Surrogate-model predictions for possibly hypothetical materials (not simulated directly)

When Pd(H) in C₆H₁₆N₆O₆ in P2₁/c, #14 is calculated with ML-r2SCAN with HSE06 band edges (remark: further charges may be stable), the transition level above valence band (0/-1) is 3.10 eV.